Surrogate-model predictions

cubic LuIr<sub>2</sub>(100)/TaN(10-11) [P-6m2] stack; surrogate r²SCAN+rVV10; work of separation: 4.05 J/m²